Rough figures, taken from calculations and perturbed at random

Within approximate HSE06, the titanium-zirconium pair (TiGa–ZrGa) in monoclinic gallium oxide is found to have an association energy for EF at the CBM (positive if bound) of 0.03 eV. Within approximate HSE06, C on Si's site next to interstitial H in zinc-blende SiGe (space group F-43m) (an ordered alloy) (remark: C_Si–H_i can rearrange into a lower defect; C_Si(0) can rearrange into a lower defect) is found to have an association energy for neutral defects (positive if bound) of 1.34 eV. The silicon-tin pair (SiGa–SnGa) in zinc-blende gallium arsenide (space group F-43m) was studied in approximate HSE06, where its association energy for neutral defects (positive if bound) equals -0.32 eV. Within approximate HSE06, the carbon-vacancy pair (CS–VMo) in 2H-molybdenum disulfide (space group P63/mmc) (remark: C_S–v_Mo(-2) can rearrange into a lower defect; C_S–v_Mo can rearrange into a lower defect) is found to have an E(1−/2−) - E_VBM of 1.52 eV.